Properties predicted by machine learning for materials that may not exist

[ML-r²SCAN+rVV10] monoclinic Y2CaTe4 (yttrium calcium telluride) [C2/m, no. 12], neutral Te vacancy defect, Te-rich conditions: E_f = 3.98 eV